| Formula | Method | Remark | n-type Schottky barrier [eV] |
|---|---|---|---|
| ML WSSe (S side down) contacted by Cu(110) | ML-r²SCAN+rVV10 with HSE06 band edges | this method failed a lab check | 0.42 |
| monolayer PdS2 on Ag(100) | ML-r²SCAN+rVV10 with HSE06 band edges | this method failed a lab check | 0.45 |
| monolayer MoSSe (S side down) on VTe2 | ML-r²SCAN+rVV10 with HSE06 band edges | this method failed a lab check | 0.53 |
| ML GaTe contacted by CoSi<sub>2</sub>(111) | ML-r²SCAN+rVV10 with HSE06 band edges | this method failed a lab check | 1.27 |
| ML SnSe contacted by Au(100) | ML-r²SCAN+rVV10 with HSE06 band edges | this method failed a lab check | 0.85 |
| ML α-In<sub>2</sub>Se<sub>3</sub> (octahedral In down) contacted by HfN(100) | ML-r²SCAN+rVV10 with HSE06 band edges | this method failed a lab check | -0.43 |
| ML Sb<sub>2</sub>Te<sub>3</sub> contacted by TaN(100) | ML-r²SCAN+rVV10 with HSE06 band edges | this method failed a lab check | -0.36 |
| ML PdSe<sub>2</sub> contacted by PtTe | ML-r²SCAN+rVV10 with HSE06 band edges | this method failed a lab check | 1.10 |